According to ML-r2SCAN, Sr2Ni3IrSi4 [P-4m2] has an ε2 at 633 nm of 13.9.

According to ML-r2SCAN, Zn2InRh3 [P4/mmm] has an ε″ (interband, 1.5 eV) of 16.6.

According to ML-HSE06, RbSF [C2/m] has a refractive index (RI) of 1.611.

According to ML-r2SCAN+rVV10, AgPb4O4F [P4/n] has a CB1–CB2 separation of 0.25 eV.

According to ML-r2SCAN+rVV10, Zn2Ge2SbP3 [C2] (calculated at 300 K) has a lattice thermal conductivity along the c axis of 21.5 W/mK.

According to ML-r2SCAN+rVV10, SrYTe2 [R-3m] has a cohesive energy of 4.61 eV/atom.

At the ML-r2SCAN+U shifted to the HSE06 gap level, BaCo2Sb2O8 [R-3] shows a threshold energy for direct absorption of 1 per micrometer of 3.72 eV.

According to ML-r2SCAN, Tm2O3 [C2/m] has a highest LO phonon frequency at Γ of 659 cm⁻¹.

According to ML-r2SCAN, Fe2WIr [I4/mmm] has a product of resistivity and electron mean free path along the most favourable axis of 8.7 ×10⁻¹⁶ Ω m².

According to ML-r2SCAN+rVV10, Fm-3m Na2S(111) on P4/nmm LaSF(001) has an interface dipole of -1.09 eV.

According to ML-r2SCAN, RhAuSi2 [Cm] has a λ at the reflectance dip of 564 nm.

According to ML-r2SCAN, LaNiAl4 [Pmma] has a λ at the reflectance dip of 476 nm.